Estimates for ideal, clean interfaces

crystal  functional  remark  interfacial work of separation [J m⁻²]
Cc Ga2Se3(010) grown on F-43m BP(110)  ML-estimated r2SCAN+rVV10  -  0.89
Cmcm ZrSi(001) grown on Fm-3m Pd(111)  ML-estimated r2SCAN+rVV10  -  4.26
P6/mmm BaAg5(0001) grown on I4/mcm Nb5Si3(101)  ML-estimated r2SCAN+rVV10  -  2.28
P63/mmc Ti2AlC(0001) grown on I4/mmm Nd2O2Te(103)  ML-estimated r2SCAN+rVV10  this method failed a lab check: work of separation  2.14
Sc-ended ScB2(11−21) covered by Sb(0001)  ML-estimated r2SCAN+rVV10  this method has passed no lab check, and failed one on pairs that react  1.36
Fm-3m TiC(100) grown on Fm-3m Na2O(110)  ML-estimated r2SCAN+rVV10  this method failed a lab check: work of separation  0.9
P42/mnm MoO2(100) on P4/mbm Hf3Ge2(110)  ML-estimated r2SCAN+rVV10  -  3.8
Pm-3m FeRh(100) grown on Fm-3m Cu(100)  ML-estimated r2SCAN+rVV10  -  3.4
Cmcm CaAg(001) on I4/mcm Ir3Si(110)  ML-estimated r2SCAN+rVV10  -  3.25
Fm-3m Ac(110) grown on P4/mmm CuAu(110)  ML-estimated r2SCAN+rVV10  -  2.71
P-3m1 Ag2F(01-11) on P63/mmc Cr2AlC(10-10)  ML-estimated r2SCAN+rVV10  -  1.78
Pm-3m SrMg(100) grown on P42/mnm ZnF2(100)  ML-estimated r2SCAN+rVV10  this method failed a lab check: work of separation  2.26